| compound | space group | method | largest shear thickness coupling k2 [%] |
|---|---|---|---|
| Ag1 Ca2 S4 Sm1 | No. 42 | ML-r2SCAN | 2.7 |
| Ga4AgBi5Te14 | P212121 | ML-r2SCAN+rVV10 and r2SCAN | 0.7 |
| Ca3 N4 | No. 43 | ML-r2SCAN | 2.1 |
| Ca1 Na1 P1 | No. 189 | ML-r2SCAN+rVV10 and r2SCAN | 0.4 |
| HgNP | P3m1 | ML-r2SCAN+rVV10 and r2SCAN | 0.4 |
| B5 Ge1 Si1 | No. 5 | ML-r2SCAN | 0.5 |
| P2 Si1 Zn1 | No. 115 | ML-r2SCAN+rVV10 and r2SCAN | 0.1 |
| Gd2 O7 Te2 | No. 92 | ML-r2SCAN and HSE06 | 0.8 |
| Cu4 S4 Zr1 | No. 121 | ML-r2SCAN+rVV10 and r2SCAN | 0.4 |
| Hg1 I4 K2 | No. 111 | ML-r2SCAN+rVV10 and r2SCAN | 11.0 |
| Ca3 Ge4 O8 Sr1 | No. 4 | ML-r2SCAN | 2.9 |
| Li2MgSnTe4 | P3 | ML-r2SCAN+rVV10 and r2SCAN | 1.0 |